Machine-learning estimates, not calculations

We ran surrogate HSE06 on a Na_Hf substitution beside lanthanum on the hafnium site in HfZrO4 (space group Pc) (an ordered alloy) and found that its pair binding energy (La_Hf(0) + Na_Hf(0) → La_Hf–Na_Hf(0)) is 0.8 eV.

When one Sn atom in place of a host Si atom and the C_N substitutional defect side by side in β-Si3N4 (space group P63/m) is calculated with estimated HSE06 (remark: shallow levels aren't counted), the 0/-1 ionization level above the VBM is 2.06 eV.

When substitutional Si on the C sublattice beside a N atom occupying a C site in diamond is calculated with surrogate HSE06, the binding energy for E_F pinned at the valence band's top is 1.14 eV.

We ran ML-estimated HSE06 on Nb substituting for Cu adjacent to the Ti_Cu substitutional defect in cuprite Cu2O and found that its pair binding energy at total charge +3 is -0.87 eV.

We ran surrogate HSE06 on the nearest-neighbour pair of one Zr atom in place of a host Si atom and substitutional Te on the O site in zircon-type HfSiO4 (remark: shallow levels aren't counted) and found that its (+1/0) level measured from the valence band maximum is 2.2 eV.

We ran ML-HSE06 on the Y_Al-Zr_Al complex in α-Al2O3 (space group R-3c) (remark: shallow levels aren't counted) and found that its +1/0 level below the conduction band minimum is 2.15 eV.

When Al on Mo's site next to interstitial Na in bulk 2H-MoS2 is calculated with ML-estimated HSE06, the pair binding energy at total charge -2 is 1.34 eV.

When the Te_Ir-V_Ir pair in Ir (space group Fm-3m) (fcc) is calculated with ML-predicted r2SCAN, the migration barrier is 2.46 eV.

When substitutional S on the Sb sublattice paired with Zn replacing a Ga atom in zinc-blende GaSb is calculated with surrogate HSE06, the pair binding energy (S_Sb(+1) + Zn_Ga(-1) → S_Sb–Zn_Ga(0)) is 0.51 eV.

We ran ML-HSE06 on the C-on-O substitution directly beside one Hf atom in place of a host Y atom in cubic Y2O3 and found that its binding energy in the neutral charge state is 2.81 eV.

We ran surrogate HSE06 on the nearest-neighbour pair of Li substituting for Hf and F substituting for O in monoclinic HfO2 (space group P21/c) and found that its pair binding energy (F_O(+1) + Li_Hf(+1) → F_O–Li_Hf(+2)) is 0.2 eV.

When substitutional Be on the Sn sublattice beside Be at a Sn site in cassiterite (SnO2) is calculated with ML-HSE06 (remark: shallow levels aren't counted), the transition level above valence band (0/-1) is 1.37 eV.